crystal  symmetry  theory  clamped-ion dielectric permittivity ε(∞)
Dy2Ti2O7  Cmc21  ML-r²SCAN and HSE06  4.6
Na4PdP2S8  P-1  ML-r²SCAN and r²SCAN+rVV10  4.5